1. amorphous Ge44As22Te34: ML-r2SCAN+D3 (remark: a learned potential made the glass) formation energy 0.08 eV/atom
2. amorphous La$_{25.2}$Al$_{7.4}$Si$_{6.2}$O$_{61.2}$: ML-r2SCAN (remark: a learned potential made the glass) formation energy -3.47 eV/atom
3. amorphous Ga$_{18.1}$Mg$_{16}$La$_{9.1}$O$_{56.8}$: ML-r2SCAN (remark: a learned potential made the glass) formation energy -2.75 eV/atom
4. amorphous Sb51Y49 oxide: ML-r2SCAN (remark: a learned potential made the glass) formation energy -2.65 eV/atom